Machine-learning estimates, not calculations

| Compound | Symmetry | Case | Theory | Result |
|---|---|---|---|---|
| CaF2 | Fm-3m | N migration by the vacancy mechanism, fluorite-type, on F's site, paired with a vacancy of F, charge -1 | estimated r2SCAN | migration barrier 1.43 eV |
| 4H-SiC | P63mc | Cl on Si's site next to interstitial vanadium (V, which isn't a vacancy) | estimated HSE06 | binding energy (positive if they attract) (Cl_Si(+1) + vanadium_i(+2) → Cl_Si–vanadium_i(+3)) 0.41 eV |
| zinc-blende GaAs | - | Na_Ga-S_As complex | ML-predicted HSE06 | reaction energy gain for Na_Ga(-1) + S_As(+1) → Na_Ga–S_As(0) 1.05 eV |
| theta-Al2O3 | C2/m | P at an Al site next to a Na interstitial | ML-HSE06 | stabilization energy of the pair in P_Al(+2) + Na_i(+1) → P_Al–Na_i(+3) -0.88 eV |